Machine-learning estimates, not calculations

monoclinic HfO2, N_O-N_O pair by ML-HSE06 → binding energy (positive if they attract) (N_O(+2) + N_O(+2) → N_O–N_O(+4)) 2.91 eV